compound  symmetry  theory  remark  highest Γ-point phonon frequency [1/cm]
TbAl₂Ge₂  #164  ML-r2SCAN  without LO-TO splitting  301
Cu2CdSiSe2S2  C2  ML-r2SCAN  without LO-TO splitting  484
LiMn₃AgSeO₁₀  #2  ML-r2SCAN  without LO-TO splitting  774
Cs2AlTlSe2O2  P63/mmc  ML-r2SCANh  without LO-TO splitting  898
diantimony tritelluride (Sb₂Te₃)  #166  ML-r2SCAN+rVV10  without LO-TO splitting  170
Pr₃UO₆Cl₃  #14  ML-r2SCAN  without LO-TO splitting  738
Mg7Sc14MnSe33  Pmmn  ML-r2SCAN+rVV10  without LO-TO splitting  311
copper(II) metasilicate (CuSiO₃)  #148  ML-r2SCAN  without LO-TO splitting  1083
CaMg₁₄PoO₁₆  #47  ML-r2SCAN+U  without LO-TO splitting  672
Ti₆Fe₃SiNi  #62  ML-r2SCAN  without LO-TO splitting  361
Sr₂ZnGe₂O₇  #113  ML-r2SCAN  without LO-TO splitting  846
Mn₆NiTe₂  #189  ML-r2SCAN  without LO-TO splitting  254
CuGaTlO₄  #91  ML-r2SCAN  without LO-TO splitting  637
La4Ti3O12  C2/c  ML-r2SCAN  without LO-TO splitting  778
Mg2Ga4Si5O18  Cccm  ML-r2SCAN  without LO-TO splitting  1152
Th₂ZrO₆  #137  ML-HSE06  without LO-TO splitting  690
Na₂CuP  #63  ML-r2SCAN  without LO-TO splitting  366
C₅H₅N₂PbO₄  #2  ML-r2SCAN+rVV10  without LO-TO splitting  3574
CuSi₂P₃  #36  ML-HSEsol  without LO-TO splitting  540
Cd₈TeSe₄S₃  #19  ML-r2SCAN+rVV10  without LO-TO splitting  281
Mg₂PdSe₂O₂  #164  ML-r2SCAN  without LO-TO splitting  544
MnInHgTeS₃  #74  ML-r2SCAN+rVV10  without LO-TO splitting  307
Ni₆Ga₂O₉  #148  ML-r2SCAN+U  without LO-TO splitting  614
Pr2BeGa2O7  P21  ML-r2SCAN  without LO-TO splitting  859
LiAuF₆·3H₂O  #186  ML-r2SCAN+rVV10  without LO-TO splitting  3775
CsSbF4  P21  ML-r2SCAN  without LO-TO splitting  559
Tc₂N  #60  ML-r2SCAN  without LO-TO splitting  627
AgZn₂BS₄  #31  ML-r2SCANh  without LO-TO splitting  621
Lu2Ru2O7  Fd-3m  ML-PBEsol+U  without LO-TO splitting  727
Ga₃BiSb₃H₃  #36  ML-HSEsol  without LO-TO splitting  1808
Ba7Lu14SiTe3S28  P1  ML-r2SCAN  without LO-TO splitting  430
K₅Zn₆Si₄HO₁₇  #186  ML-r2SCAN  without LO-TO splitting  1701